Surrogate-model predictions

Within estimated r²SCAN+rVV10, I4/mmm Ba2ZrO4(001) on P4/nmm LaSF(001) is found to have a work of separation W_sep of 0.67 J/m^2. Within estimated r²SCAN+rVV10, a rhombohedral Ti8C5(01-12)/orthorhombic FeAl3Si2(001) junction is found to have a work of separation W_sep of 3.63 J/m^2. Within estimated r²SCAN+rVV10, a hexagonal TaB2(10-11)/hexagonal Cd(10-11) junction is found to have a work of separation W_sep of 1.69 J/m^2. P4/mbm Nb3B2(110) on I4/mcm Ta2Ni(110) was studied in estimated r²SCAN+rVV10, where its work of separation W_sep equals 5.44 J/m^2. a monoclinic TaSe3(10-1)/cubic MgAu(111) junction was studied in estimated r²SCAN+rVV10, where its work of separation W_sep equals 0.9 J/m^2. a cubic Fe(110)/cubic Sc3InN(110) junction was studied in estimated r²SCAN+rVV10, where its work of separation W_sep equals 2.54 J/m^2. Within estimated r²SCAN+rVV10, Pmmn Cu3Al(021) on I4/mcm Hf2Ge(101) is found to have a work of separation W_sep of 3.26 J/m^2. an α-MoGe2(001)/rhombohedral NaYS2(0001) junction was studied in estimated r²SCAN+rVV10 (remark: this method failed a lab check: work of separation), where its work of separation W_sep equals 0.49 J/m^2. Pm-3m Ti3AlC(100) on Cmcm TaB(111) was studied in estimated r²SCAN+rVV10, where its work of separation W_sep equals 4.1 J/m^2. Cu(111) on SrSnO3(001) (orthorhombic perovskite structure) was studied in estimated r²SCAN+rVV10 (remark: this method failed a lab check: a work of adhesion's change between two substrates), where its work of separation W_sep equals 1.59 J/m^2. Within estimated r²SCAN+rVV10, a rutile RuO2(100)/cubic ScB12(110) junction is found to have a work of separation W_sep of 4.62 J/m^2. Within estimated r²SCAN+rVV10, Im-3m Fe(100) on P21/c MoO2(10-1) is found to have a work of separation W_sep of 2.54 J/m^2.